Machine-learning estimates, not calculations

With ML-r²SCAN+rVV10, we obtain for HfTe<sub>3</sub>(001) on top of Cd(0001) a work of separation of 0.63 J/m². Calculations on cubic LaAlO<sub>3</sub>(110) on top of GdGaO<sub>3</sub>(001) with ML-r²SCAN+rVV10 yield a work of separation of 3.56 J/m². With ML-r²SCAN+rVV10, we obtain for TiIr<sub>3</sub>(100) on top of PdCoO<sub>2</sub>(0001) a work of separation of 5.64 J/m². With ML-r²SCAN+rVV10, we obtain for VIr<sub>3</sub>(100) on top of KGa<sub>3</sub>(112) (remark: this method failed a lab check: work of separation) a work of separation of 3.65 J/m². With ML-r²SCAN+rVV10, we obtain for VB(010) on top of Pd(110) a work of separation of 4.61 J/m². With ML-r²SCAN+rVV10, we obtain for hexagonal YSi<sub>2</sub>(10-11) on top of Cr<sub>3</sub>C(011) a work of separation of 3.46 J/m². With ML-r²SCAN+rVV10, we obtain for Au(111) on top of LaB<sub>6</sub>(111) a work of separation of 1.86 J/m². Calculations on Pt<sub>2</sub>Si(101) on top of MgO(100) with ML-r²SCAN+rVV10 (remark: this method failed a lab check: work of separation) yield a work of separation of 0.82 J/m². With ML-r²SCAN+rVV10, we obtain for VN(100) on top of ScGe<sub>2</sub>(021) a work of separation of 1.3 J/m². With ML-r²SCAN+rVV10, we obtain for K<sub>2</sub>PtS<sub>2</sub>(001) on top of wurtzite CuI(10-10) a work of separation of 0.37 J/m². Calculations on Be(0001)/MnP-structured NiGe(210) with ML-r²SCAN+rVV10 (remark: this method has passed no lab check, and failed one on pairs that react) yield a work of separation of 2.66 J/m². With ML-r²SCAN+rVV10, we obtain for TiN(100) on top of AgAlTe<sub>2</sub>(110) (remark: this method failed a lab check: work of separation) a work of separation of 0.66 J/m².